Estimated by a model fitted to DFT

IGZO (P2/m, monoclinic), B–Mn complex (B_Ga–Mnᵢ), ordered alloy structure / ML-predicted HSE / pairing energy (positive = bound) for neutral pair from neutral constituents 0.77 eV
aluminum nitride, W–vacancy complex (W_Al–V_Al) / ML-predicted HSE / pairing energy (positive = bound) for (W_Al-V_Al)[1-] from W_Al[1+] + V_Al[2-] 2.99 eV